These calculated values have been blurred a little, so none is exact.

Q: What is the approximate DFT-HSE06 E(solute at interface) − E(solute in bulk Si0.75Ge0.25) for aluminum substituted for germanium or silicon at the interface of Si0.75Ge0.25 grown on Si(001) (2D concentration of 1.69×10¹⁴ atoms per cm²) (remark: the alloy is an ordered stand-in)? A: about 0.06 eV.
The short answer is that the approximate r2SCAN with HSE06 band edges p-SBH for a Sm contact to 4H-SiC(000-1) (remark: this method failed its lab check; 4f levels left out) is about 1.21 eV.
Using approximate DFT-r2SCAN, we find that the formation energy of a vacancy for vacancy-mediated Ta diffusion on the Ru sublattice in hcp elemental ruthenium is about 2.39 eV.
The predicted CBM of the top layer relative to the bottom layer for BiOCl on PbFI, using approximate r2SCAN+rVV10 with HSE06 band edges, is -0.9 eV.
Q: What is the approximate DFT-r2SCAN solute partitioning energy from silicon into Si0.75Ge0.25 for lead substituted for germanium or silicon at the interface of Si0.75Ge0.25 grown on Si(110) (2D concentration of 1.19×10¹⁴ atoms per cm²) (remark: the alloy is an ordered stand-in)? A: 0.02 eV.
